Surrogate-model predictions

Calculations on Co at an interstitial site and Cr at an interstitial site on neighbouring sites in rhombohedral LaAlO3 with surrogate HSE06 yield a pair binding energy for a Fermi level at mid-gap of 0.28 eV. With estimated HSE06, we obtain for interstitial C adjacent to one Ti atom in place of a host W atom in 2H-WSe2 a pair binding energy at total charge 0 of 2.23 eV. Calculations on Hf substituting for O next to Na at a Hf site in monoclinic HfO2 with ML-estimated HSE06 yield a pair binding energy (Hf_O(+2) + Na_Hf(-3) → Hf_O–Na_Hf(-1)) of 2.9 eV. Calculations on scandium replacing a gallium atom paired with the oxygen vacancy in β-Ga2O3 (C2/m) with ML-HSE06 yield a pair binding energy at total charge +2 of -0.09 eV. With ML-predicted HSE06, we obtain for La on Hf's site next to a vacancy of Hf in Hf0.5Zr0.5O2 in hafnia's polar orthorhombic form, with Hf and Zr in alternate (001) planes a fixed-charge binding energy (q = -5) of -0.16 eV. With ML-predicted HSE06, we obtain for Si occupying one B site in the first coordination shell of the Al-on-B substitution in zinc-blende BAs a binding energy in the neutral charge state of -0.04 eV. With surrogate HSE06, we obtain for an extra, interstitial N atom beside B on the Si site in SiGe, ordered as zinc blende (the real alloy is random) a pair binding energy at total charge 0 of 0.94 eV. With estimated HSE06, we obtain for Si on Ga's site next to interstitial Cr in wurtzite GaN a binding energy, neutral complex from neutral partners of 0.25 eV. Calculations on La on W's site next to Sc on W's site in bulk 2H-WS2 with surrogate HSE06 yield an association energy for La_W(+1) + Sc_W(-1) → La_W–Sc_W(0) of 1.17 eV. Calculations on the nearest-neighbour configuration of the Ni_i defect and the P_Ga substitutional defect in zinc-blende GaSb (F-43m) with ML-estimated HSE06 yield a binding energy (attraction positive) for P_Ga(0) + Ni_i(0) → P_Ga–Ni_i(0) of 0.33 eV. With ML-HSE06, we obtain for the nearest-neighbour configuration of one Fe atom in an interstitial position and one Fe atom in an interstitial position in silicon a binding energy when E_F lies at the valence band's top of 0 eV. With surrogate HSE06, we obtain for Al on Si's site next to Al on Si's site in 4H-SiC a pair binding energy at total charge -2 of -0.52 eV. With ML-estimated HSE06, we obtain for arsenic at an aluminum site paired with a K_Al substitution in α-Al2O3 a binding energy (attraction positive) for As_Al(-2) + K_Al(-2) → As_Al–K_Al(-4) of -1 eV. With ML-HSE06, we obtain for C on Se's site next to Li on Zn's site in sphalerite ZnSe a binding energy of the pair in charge state -1 of 0.36 eV. Calculations on a nearest-neighbor pair of a Fe atom occupying an Al site and a C_N substitution in wurtzite AlN (P63mc) with ML-estimated HSE06 yield a complex binding energy for total charge +4 of 1.75 eV. Calculations on a complex of substitutional P on the Ga site and one B atom in place of a host Zn atom at nearest-neighbour separation in InGaZnO4 (P2/m) (an ordered alloy) with estimated HSE06 yield a binding energy at E_F = mid-gap of -0.23 eV.